Rough figures, taken from calculations and perturbed at random

approximate hybrid DFT (HSE06) gives V_La–Zr_La in A-type lanthana a binding energy (positive if they attract) (Zr_La(+1) + v_La(-3) → Zr_La–v_La(-2)) of 0.71 eV.
approximate hybrid DFT (HSE06) predicts that Hf_Y–Ge_Y in cubic yttria (Ia-3) has a transition level above valence band (-1/-2) of 5.07 eV.
approximate hybrid DFT (HSE06) predicts that Sn on Si's site next to interstitial O in alpha-quartz SiO2 (P3221) has a transition level above valence band (+1/0) of 1.54 eV.
approximate DFT (r2SCAN) predicts that interstitial Ni (Ni_i) diffusion in zinc-blende boron nitride (q = 0) has a migration barrier (in all three dimensions) of 1.03 eV.
approximate hybrid DFT (HSE06) gives H_i–Cl_O in α-aluminum oxide (R-3c) a binding energy (positive if they attract) (Cl_O(+1) + H_i(+1) → Cl_O–H_i(+2)) of 0.3 eV.
approximate hybrid DFT (HSE06) predicts that N_O–N_O in monoclinic zirconium dioxide has a transition level above valence band (+4/+3) of 1.69 eV.
approximate hybrid DFT (HSE06) predicts that V_N–Li_Al in 2H-aluminum nitride has a transition level above valence band (0/-1) of 2.1 eV.
approximate hybrid DFT (HSE06) gives N_Ge in α-germanium a transition level above valence band (0/-1) of 0.32 eV.
approximate DFT (r2SCAN) predicts that interstitial Mo (Mo_i) diffusion in wurtzite gallium nitride (q = +2, unpaired electrons: 2) has a migration barrier (within the (0 0 1) plane) of 1.55 eV.
approximate DFT (r2SCAN) predicts that Co migration by the interstitial mechanism in MoS2 (P63/mmc) (bulk 2H, charge 0, unpaired electrons: 1) has a migration barrier (within the (0 0 1) plane) of 0.76 eV.
approximate hybrid DFT (HSE06) gives Sn migration by the vacancy mechanism in HfO2 (Pca21) (polar orthorhombic, on Hf's site, paired with a vacancy of Hf, charge -4) (remark: The r2SCAN search in the smaller supercell gave a path whose top lies 0.5 eV above this path's highest saddle in that same cell; The r2SCAN search in 96 sites also met a path whose top is at only about 2.2 eV) a migration barrier (along [0 0 1]) of 2.56 eV.
approximate hybrid DFT (HSE06) predicts that Ta_Hf–Sc_Hf in monoclinic ordered Hf0.5Zr0.5O2 (Pc) (modeled as an ordered alloy) has a binding energy (positive if they attract) (Sc_Hf(-1) + Ta_Hf(+1) → Sc_Hf–Ta_Hf(0)) of 0.29 eV.
approximate hybrid DFT (HSE06) predicts that Mo on In's site next to Si on In's site in bixbyite In2O3 (Ia-3) has a binding energy (positive if they attract) (Mo_In(+1) + Si_In(+1) → Mo_In–Si_In(+2)) of -0.1 eV.
approximate hybrid DFT (HSE06) predicts that V_La–Si_Al in rhombohedral LAO (remark: the host may rearrange around Si_Al–v_La(+1); the host may rearrange around Si_Al–v_La(0)) has a transition level below conduction band (+1/0) of 4.76 eV.
approximate hybrid DFT (HSE06) gives V_W–Mo_W in 2H-tungsten diselenide a binding energy (positive if they attract) (Fermi level at the valence band's top) of -0.08 eV.
approximate hybrid DFT (HSE06) predicts that H_i–Mg_Si in 4H-silicon carbide has a transition level above valence band (+1/0) of 0.35 eV.
approximate hybrid DFT (HSE06) gives Zn on Ga's site next to Zn on Ga's site in InGaZnO4 (P2/m) (an ordered alloy) a transition level above valence band (0/-1) of 0.52 eV.
approximate hybrid DFT (HSE06) predicts that La on Zr's site next to La on Zr's site in ZrSiO4 (I41/amd) has a binding energy (positive if they attract) (La_Zr(0) + La_Zr(0) → La_Zr–La_Zr(0)) of -0.2 eV.
approximate hybrid DFT (HSE06) predicts that P_Ge–F_O in quartz-type germania (remark: F_O–P_Ge(0) has rearranged away from the named sites; the host may rearrange around P_Ge(-1)) has a binding energy (positive if they attract) (Fermi level at the conduction band's bottom) of 0.44 eV.
approximate hybrid DFT (HSE06) predicts that interstitial Ta (Ta_i) diffusion in garnet YAG (q = +2, unpaired electrons: 1) (remark: By the program's test, r2SCAN's top is a crossing of two electronic states, and not a smooth saddle) has a migration barrier (in all three dimensions) of 2.09 eV.
approximate hybrid DFT (HSE06) predicts that P_Si–B_Si in tetragonal hafnium silicate (HfSiO4) (I4_1/amd) has a binding energy (positive if they attract) (B_Si(-1) + P_Si(+1) → B_Si–P_Si(0)) of 0.3 eV.
approximate hybrid DFT (HSE06) gives V_O–Li_Mg in periclase (magnesium oxide) a binding energy (positive if they attract) (Li_Mg(-1) + v_O(+2) → Li_Mg–v_O(+1)) of 1.33 eV.
approximate hybrid DFT (HSE06) predicts that S_P–O_P in zinc-blende indium phosphide (F-43m) has a binding energy (positive if they attract) (Fermi level at mid-gap) of -0.26 eV.
approximate hybrid DFT (HSE06) predicts that interstitial H (H_i) diffusion in ordered zinc-blende In0.5Ga0.5As (q = +1) has a migration barrier (along [0 1 0]) of 0.82 eV.